Estimated by a model fitted to DFT

We ran ML-r2SCAN+rVV10 on the Nb3B4(001)/RuB2(110) interface and found that its work of interfacial separation is 4.59 J/m2. When P-6m2 NbN(10-10) on Fm-3m LaBi(100) is calculated with ML-r2SCAN+rVV10, the work of interfacial separation is 1.42 J/m2. We ran ML-r2SCAN+rVV10 on the α-W(100)/Co2B(101) interface and found that its work of interfacial separation is 5.6 J/m2. When the Ni3Ge(100)/GdTaO4(11-1) interface is calculated with ML-r2SCAN+rVV10 (remark: this method failed a lab check: work of separation), the work of interfacial separation is 1.59 J/m2. We ran ML-r2SCAN+rVV10 on Cd(0001) on Ti-ended Ti2SnC(0001) (211 MAX structure) (remark: this method has passed no lab check, and failed one on pairs that react) and found that its work of separation (WoS) is 2.84 J/m2. We ran ML-r2SCAN+rVV10 on the Ti2GaN(0001)/SrGa4(103) interface and found that its work of interfacial separation is 3.12 J/m2. When P6/mmm NdGa2(10-12) on Fm-3m Au(100) is calculated with ML-r2SCAN+rVV10, the work of interfacial separation is 2.72 J/m2. When Fm-3m Pb(111) on P63/mmc Nb2GaC(0001) is calculated with ML-r2SCAN+rVV10, the work of interfacial separation is 2.66 J/m2. We ran ML-r2SCAN+rVV10 on Pnnm PtGe2(110) on Pnma SrHfO3(001) (remark: this method failed a lab check: work of separation) and found that its work of interfacial separation is 1.28 J/m2. When the Cr(100)/TiO(20-1) interface is calculated with ML-r2SCAN+rVV10, the work of interfacial separation is 3.5 J/m2. We ran ML-r2SCAN+rVV10 on Pnma Pt2Ge3(201) on Pmc21 ScAlN2(010) [wurtzite (10-10)] (remark: this method failed a lab check: work of separation) and found that its work of interfacial separation is 2.39 J/m2. We ran ML-r2SCAN+rVV10 on the MoSi2(110)/Hf5Te4(110) interface and found that its work of interfacial separation is 1.73 J/m2.